pyrochlore lanthanum stannate; ML-HSE06, on the structure from PBE0; optical dielectric constant ε∞ calculated with HSE06: 3.97
triclinic Mg3CaTe4 (#1); ML-r2SCAN; electronic contribution to the dielectric constant from r2SCAN: 4.96
TaOBr2 (C2/m); ML-HSE06, on the structure from r²SCAN; ε_inf: 5.02
rhombohedral Bi2HgK2Cs2 (#166); ML-r2SCAN; electronic contribution to the dielectric constant from r2SCAN: 5.73
monoclinic Mo2Zn3Mg3F20 (#4); ML-r²SCAN+U and HSE06; ε_inf: 2.30
orthorhombic potassium iodate (#31); ML-r2SCAN; ε_inf: 3.21
orthorhombic calcium tellurate (#60); ML-r²SCANh; ε_inf: 3.13
trigonal NaRbCs2Se2O8 (#164); ML-HSE06; ε_inf: 2.45
monoclinic SnAl6S10 (#5); ML-r2SCAN; electronic contribution to the dielectric constant from r2SCAN: 5.00
monoclinic Ni2Fe3In4TaO15 (#6); ML-r²SCAN+U and HSE06; ε_inf: 4.80
tetragonal Zn2SiAs2Se (#119); ML-r²SCAN and r²SCAN+rVV10; ε_inf: 9.3
tetragonal Ag8Rb3KSe8 (#108); ML-r2SCAN; ε_inf: 7.66
trigonal SnAlAsO6 (#149); ML-r2SCAN; ε_inf: 3.85
monoclinic bismuth iron oxide (#6); ML-HSE06; ε_inf: 5.86
tetragonal ZnBa2Ge2O7 (#113); ML-HSE06; ε_inf: 2.99
monoclinic RbLuO2 (#4); ML-r2SCAN; electronic contribution to the dielectric constant from r2SCAN: 3.24
monoclinic Cd14GeSe16 (#8); ML-r2SCAN; ε_inf: 6.70
rhombohedral Sr2Ba3Br10 (#166); ML-r2SCAN; electronic contribution to the dielectric constant from r2SCAN: 3.19
tetragonal dicalcium stannate (#138); ML-HSE06; ε_inf: 3.38
triclinic Sn4Sr4O11 (#1); ML-r2SCAN; ε_inf: 4.93
orthorhombic AuPO3 (#51); ML-r2SCAN; electronic contribution to the dielectric constant from r2SCAN: 3.43
orthorhombic Ti3CdSiAu2Se2S8 (#42); ML-r2SCAN; electronic contribution to the dielectric constant from r2SCAN: 9.9
orthorhombic PbAg2Br4 (#65); ML-HSEsol; ε_inf: 4.58
monoclinic Li5SbO5 (#15); ML-r2SCAN; electronic contribution to the dielectric constant from r2SCAN: 3.02